{"formula": "Ru2NbGe", "sg": "Fm-3m", "xc": "ML-r²SCAN", "bulk modulus [GPa]": 247}
{"formula": "Nb3W2IrIn3", "sg": "P-62m", "xc": "ML-r²SCAN", "bulk modulus [GPa]": 182}